Predictions of a model fitted to DFT for materials that may not exist:

1. rhombohedral RbHoO2(10-14)/cubic GaAs(100) junction: ML-r2SCAN+rVV10 with HSE06 band edges (remark: 4f levels left out) valence offset (film less substrate) -2.78 eV
2. Nb6Cr5Fe(011) surface (Immm): ML-r²SCAN surface energy 2.63 J/m²
3. ErNiAl4 (Cmcm): ML-r²SCAN resistivity at 300 K 17.8 μΩ cm
4. MnCuCo4Zn2 (R-3m): ML-r²SCAN estimated band gap 0.00 eV
5. Al-Ca-Si-O glass (cation ratio Al:Ca:Si = 43:37:20): ML-r2SCAN+rVV10 (remark: a learned potential made the glass) density 2.86 g/cm³
6. Pn-3m SiC2N4(100) on F-43m ZnS(110): ML-r2SCAN+rVV10 with HSE06 band edges valence offset (film less substrate) -0.70 eV
7. tetragonal CoPt(001) covered by rhombohedral Sb(0001): ML-r2SCAN+rVV10 (remark: this method failed a lab check) work of separation 2.13 J/m²
8. Zr3Cu4Si2/SiGe(001) stack: ML-r2SCAN with HSE06 band edges (remark: this method failed a lab check) electron barrier 0.47 eV